Within ML-HSE06, Sc₉Pu₆As₅Se₅ (I4mm) is found to have a predicted E_gap of 0.0 eV.

Within ML-DD-r2SCANH with spin-orbit coupling, In₅AgS₈ (Pmma) is found to have a predicted E_gap of 1.5 eV.

Within ML-HSE06, ordered CaTe₀.₅Se₀.₅ (Pnma) is found to have a predicted E_gap of 2.4 eV.

H₃₃C₂₇SN₃O₆ (P2/m) was studied in ML-HSE06, where its predicted E_gap equals 3.4 eV.

Within ML-HSE06, Ba7Si4As9 (Pmmn) is found to have a predicted E_gap of 0.0 eV.

ZrGaAuO₄ (I4̄2d) was studied in ML-G0W0 with spin-orbit coupling, where its predicted E_gap equals 2.0 eV.

Within ML-DD-r2SCANH with spin-orbit coupling, Sc₂TeSe₂ (P1) is found to have a predicted E_gap of 1.3 eV.

Gd₃Fe₂Ag₃Te₂Mo₂O₂₂ (I4/m) was studied in ML-HSE06, where its predicted E_gap equals 2.3 eV.

Pb₂KCl₅ (P2₁/c) was studied in ML-HSE06, where its predicted E_gap equals 4.7 eV.

Sc₂Li₂Ba₂SiTe₈ (P321) was studied in ML-GW (G0W0 from HSE06), where its predicted E_gap equals 1.7 eV.

HgGaAs12ON21 (P21/m) was studied in ML-DD-r2SCANH with spin-orbit coupling, where its predicted E_gap equals 3.0 eV.

Within ML-HSE06, Sr₃KAtSe₂O₁₁ (P2₁) is found to have a predicted E_gap of 3.8 eV.